The ML-estimated lattice contribution to the thermal conductivity of PbIn$_{4}$Se$_{7}$ is 2.70 W/(m K).